# Output of a DFT surrogate for materials that may not exist (not first-principles results)

Q: What does ML-DFT-r2SCAN give for Mg5Ru4Pt in P4/mmm?
A: The bare plasma frequency ωpl is 5.94 eV.

Task: estimate the ML-r²SCAN+rVV10 result for amorphous Te67Ge7Se26 (remark: a learned potential made the glass).
Answer: volumetric mass density 5.33 g/cm^3

Q: What does ML-r²SCAN on a learned potential's paths give for Cu vacancy migration in TiMo2CuZn2 in P63/mmc (path: the easiest)?
A: The migration energy barrier is 1.27 eV.

Q: What does ML-DFT-r2SCAN give for Hf2U2C3S in I4mm?
A: The bare plasma frequency ωpl is 2.16 eV.

Q: What does ML-DFT-HSE06 give for Na2ThSiBi2O10 in P-1?
A: The estimated E_gap is 2.73 eV.

Task: estimate the ML-DFT-r2SCAN result for Ga4SnAs2S in I-42m.
Answer: high-frequency dielectric constant ε∞ (r2SCAN) 12.6

Task: estimate the ML-r²SCAN with hybrid band edges result for amorphous Ge0.5Si0.5O1.22N0.52 on GaN (remark: a learned potential made the glass; this method failed a lab check).
Answer: conduction band discontinuity (Ge0.5Si0.5O1.22N0.52 minus GaN) 1.84 eV

Q: What does ML-r²SCAN+rVV10 give for the Ni3TeI7 homobilayer (remark: this method failed a lab check)?
A: The ideal work of separation is 0.262 J/m^2.

Task: estimate the ML-DFT-r2SCAN result for a pair of Bi_Zn and Zn_Bi antisite defects in Bi2Zn4O9 in P-3c1 (charge: 0).
Answer: swap energy ΔE_swap for two nearby atoms 1.63 eV

Q: What does ML-r²SCAN with HSE06 band edges give for F_O in Pb6SnO8 in Fm-3m (remark: further charges may be stable)?
A: The (0/+) level relative to the valence band maximum is 2.38 eV.

Q: What does ML-DFT-r2SCAN give for a LaYO3(100) slab in Pnma?
A: The E_vac − E_VBM is 5.45 eV.

Q: What does ML-r²SCAN+rVV10 with HSE06 band edges give for P6/mmm TaB2(0001) on P-3m1 HfS2(0001) (remark: this method failed a lab check)?
A: The barrier height ΦBn is 0.22 eV.

Q: What does ML-r²SCAN+rVV10 give for a Na3Cr3VO8(101) slab in C2?
A: The E_vac − E_VBM is 3.42 eV.

Task: estimate the ML-r²SCAN+rVV10 result for Hg3Ge3Sb3Te8I5 in Cmm2.
Answer: estimated E_gap 0.78 eV

Task: estimate the ML-r²SCAN+rVV10 result for Li2MgSiTe4 in I-42m (for T = 300 K).
Answer: isotopically pure lattice thermal conductivity 4.9 W/mK

Task: estimate the ML-DFT-r2SCAN result for non-crystalline Fe-B-Hf (45 at.% B and 7 at.% Hf, balance Fe) (remark: a learned potential made the glass).
Answer: volumetric mass density 7.79 g/cm^3

Task: estimate the ML-r²SCAN with HSE06 band edges result for Ga_N in Sr2MgN2 in I4/mmm (remark: further charges may be stable).
Answer: (-/0) level relative to the valence band maximum 1.28 eV

Q: What does ML-r²SCAN with HSE06 band edges give for Ir on H-terminated diamond(110) (remark: this method failed a lab check)?
A: The barrier height ΦBn is 4.91 eV.

Task: estimate the ML-r²SCAN with HSE06 band edges result for As_Ta in AlTaO4 in I41md (remark: further charges may be stable).
Answer: (-/0) level relative to the valence band maximum 3.29 eV

Q: What does ML-r²SCAN+rVV10 give for I4/mmm CaO2(001) on Cmce Ga(001) (remark: this method failed a lab check)?
A: The work of separation W_sep is 3.49 J/m^2.

Q: What does ML-DFT-r2SCAN give for a TiPt3/ZnTe(001) Schottky junction?
A: The interface energy E_int is 1.05 J/m^2.

Task: estimate the ML-DFT-r2SCAN result for Ni5ZrO4(AlO3)2 in Pmc21.
Answer: formation enthalpy -2.15 eV/atom

Task: estimate the ML-HSE06 with spin–orbit coupling result for GaAs0.1875Sb0.8125/AlSb on InP(001) (remark: this method failed a lab check).
Answer: CBM of AlSb relative to GaAs0.1875Sb0.8125 0.10 eV

Q: What does ML-DFT-r2SCAN give for amorphous Zr oxynitride with 23% N (remark: a learned potential made the glass)?
A: The static relative permittivity is 27.2.

Task: estimate the ML-r²SCAN+rVV10 with HSE06 band edges result for Pm-3m FeCo(110) on top of P-1 Mg2V2O7(001) (remark: this method failed a lab check).
Answer: barrier height ΦBn 0.58 eV

Task: estimate the ML-DFT-r2SCAN result for Ca4AuSb3 in P63/mmc.
Answer: bare plasma frequency ωpl 1.08 eV

Task: estimate the ML-HSE06 with spin–orbit coupling result for Al0.75Ga0.25N/In0.0625Ga0.9375N on Al0.0625Ga0.9375N(0001) (remark: this method failed a lab check).
Answer: CBM of In0.0625Ga0.9375N relative to Al0.75Ga0.25N -1.10 eV

Task: estimate the ML-r²SCAN+rVV10 result for non-crystalline Te-S-Sn (35 at.% S and 19 at.% Sn, balance Te) (remark: a learned potential made the glass).
Answer: volumetric mass density 4.88 g/cm^3

Q: What does ML-DFT-HSE06 give for Sb_Sn in MgSnAsP in I212121 (remark: further charges may be stable)?
A: The (0/+) level relative to the valence band maximum is 1.43 eV.

Task: estimate the ML-DFT-r2SCAN result for C12H8O2N4 in C2/m.
Answer: electronic part of the relative permittivity (εel) 3.13

Q: What does ML-r²SCAN+D4 give for Sc2RuZn in Fm-3m?
A: The bulk modulus K is 119 GPa.

Q: What does ML-DFT-r2SCAN give for YGeO3 in P41212?
A: The electronic part of the relative permittivity (εel) is 3.87.